Machine-learning estimates, not calculations

crystal & space group & system & functional & remark & result \\
\hline
wurtzite BeO & P6$_3$mc & niobium-fluorine pair (Nb$_{Be}$–F$_{i}$) & estimated HSE06 hybrid DFT & shallow levels aren't counted & trap level E$_t$ − E$_v$ (2+/+) 3.24 eV \\
HfO$_2$ & Pca2$_1$ & nitrogen-rhenium pair (N$_{O}$–Re$_{Hf}$) & surrogate HSE06 hybrid DFT & shallow levels aren't counted & trap level E$_t$ − E$_v$ (2+/+) 2.79 eV \\
HfSiO4 & I41/amd & Y on Hf's site next to interstitial vanadium (V, which isn't a vacancy) & ML-estimated HSE06 hybrid DFT & shallow levels aren't counted & trap level E$_t$ − E$_v$ (2−/3−) 7.15 eV \\
ZB GaAs & - & magnesium-niobium pair (Mg$_{Ga}$–Nb$_{Ga}$) & ML-HSE06 hybrid DFT & shallow levels aren't counted & trap level E$_t$ − E$_v$ (+/0) 0.67 eV \\
monoclinic ZrO$_2$ & - & titanium-zirconium pair (Ti$_{Zr}$–Zr$_{O}$) & surrogate HSE06 hybrid DFT & shallow levels aren't counted & trap level E$_t$ − E$_v$ (3+/2+) 2.94 eV \\
InGaZnO$_4$ & P2/m & nitrogen-yttrium pair (N$_{O}$–Y$_{In}$), alloy with ordered site occupancy & surrogate HSE06 hybrid DFT & shallow levels aren't counted & trap level E$_t$ − E$_v$ (0/−) 2.09 eV \\
anatase TiO$_2$ & I4$_1$/amd & lithium-lithium pair (Li$_{Ti}$–Li$_{i}$) & surrogate HSE06 hybrid DFT & shallow levels aren't counted & trap level E$_t$ − E$_v$ (2+/+) 0.87 eV \\
alpha-quartz SiO$_2$ & P3$_2$21 & selenium-copper pair (Se$_{O}$–Cu$_{i}$) & estimated HSE06 hybrid DFT & shallow levels aren't counted & trap level E$_t$ − E$_v$ (+/−) 5.68 eV \\